Estimated by a model fitted to DFT

{"formula": "Pnma Pt3Ge2(001) on P63/mmc LiO(10-10)", "xc": "surrogate r2SCAN+rVV10", "remark": "this method failed a lab check: work of separation", "work of separation W_sep [J/m^2]": 1.07}
{"formula": "I4/mmm SnF4(001)/Pnma GdGaO3(001) interface", "xc": "surrogate r2SCAN+rVV10", "work of separation W_sep [J/m^2]": 1.62}
{"formula": "Fd-3m ScNi2(100)/R-3c ScBO3(10-14) interface", "xc": "surrogate r2SCAN+rVV10", "remark": "this method failed a lab check: work of separation", "work of separation W_sep [J/m^2]": 1.31}
{"formula": "Pm-3m VIr3(100)/F-43m ZnTe(100) interface", "xc": "surrogate r2SCAN+rVV10", "remark": "this method failed a lab check: work of separation", "work of separation W_sep [J/m^2]": 2.82}
{"formula": "Pm-3n W(110) on Fd-3m Y2Ti2O7(110)", "xc": "surrogate r2SCAN+rVV10", "remark": "this method failed a lab check: work of separation", "work of separation W_sep [J/m^2]": 2}
{"formula": "P-62m Pd2Si(11-21)/Imm2 Cu2SnTe3(121) interface", "xc": "surrogate r2SCAN+rVV10", "work of separation W_sep [J/m^2]": 1.39}
{"formula": "Pm-3m BaSnO3(110)/Cmme Pb2OClF(010) interface", "xc": "surrogate r2SCAN+rVV10", "work of separation W_sep [J/m^2]": 0.96}
{"formula": "P63/mmc Na3As(0001) on I-42d CaGeN2(110)", "xc": "surrogate r2SCAN+rVV10", "work of separation W_sep [J/m^2]": 0.57}